Machine-learning estimates, not calculations

| compound | space group | system | theory | remark | result |
|---|---|---|---|---|---|
| fluorite CeO2 | - | Lu on Ce's site next to N on O's site | ML-predicted HSE06 | shallow levels aren't counted | E(+3/+2) − E_VBM 1.57 eV |
| rhombohedral LaAlO3 | - | first-neighbour pair formed by Ge on the Al sublattice and the P-on-O substitution | ML-predicted HSE06 | shallow levels aren't counted | location of ε(+2/0) above the valence band edge 2.1 eV |
| tetragonal SrTiO3 | I4/mcm | In on the Ti sublattice immediately neighbouring the Y-on-Ti substitution | surrogate HSE06 | shallow levels aren't counted | ε(-1/-2) above the valence band maximum 0.53 eV |
| corundum (Al2O3) | - | C_O-Fe_Al complex | ML-predicted HSE06 | - | binding energy for C_O(+1) + Fe_Al(0) → C_O–Fe_Al(+1) 1.81 eV |